# Surrogate-model predictions for possibly hypothetical materials (not calculations)

| formula | space group | case | method | result |
|---|---|---|---|---|
| C8H16F4O2S | #2 | - | ML-r2SCAN+rVV10 | gap to the next-higher conduction band 0.15 eV |
| Al4Cd4Sb4Se3S | #5 | at a temperature of 300 K | ML-r2SCAN+rVV10 | lattice thermal conductivity at a crystallite size of 100 nm 1.93 W/mK |
| Sr4Cu3Y | #25 | - | ML-r²SCAN | square root of the mean-square Fermi velocity 3.68 ×10⁵ m/s |
| Cu6Co7 | #166 | - | ML-r²SCAN | elastic modulus 191 GPa |
| SrLuS3 | #11 | - | ML-r2SCAN+rVV10 and r2SCAN | maximum IR mode intensity 389 km/mol |
| ZnCu5 | #189 | - | ML-r²SCAN | mass density 9.04 g/cc |
| Rb3In3TiS8 | #166 | - | ML-r²SCAN | energy separation ΔE to the next valence band 0.003 eV |
| Ca3Pd8La | #160 | - | ML-r²SCAN | mass density 8.06 g/cc |